Estimates from a network trained on simulations for known or invented materials (not first-principles results):

the largely disordered BeTa/amorphous HfSiO4 interface was studied in ML-DFT-r2SCAN (remark: a learned potential made the glass), where its rigid work of separation equals 2.87 J m-2. Ba2ZrO4(001) on top of Ba3P2O8(0001) was studied in ML-r2SCAN+rVV10 with HSE06 band edges, where its VBO (film relative to the substrate) equals 1.17 eV. Within ML-PBEsol with spin–orbit coupling, Th2OsSn in No. 123 is found to have an electron-phonon resistivity at 300 K of 39.4 μΩ-cm. Within ML-DFT-r2SCAN, Cr5Se8 in No. 12 is found to have a shear elastic modulus of 32.7 GPa. A neutral vacancy on the sulfur sublattice in Sc3GaS6 in No. 146 (in the sulfur-rich limit) was studied in ML-r2SCAN+rVV10, where its defect formation enthalpy ΔHf equals 3.03 eV. Within ML-DFT-r2SCAN, SiLaYSrOx glass (Si:La:Y:Sr = 60:21:13:6) (remark: a learned potential made the glass) is found to have a formation energy of -3.26 eV per atom. K3CaSnSbI10 in No. 148 was studied in ML-r2SCAN+rVV10, where its predicted Eg equals 2.23 eV. ZnSbPb4F15 in R-3 was studied in ML-DFT-HSE06, where its high-frequency dielectric constant equals 2.83.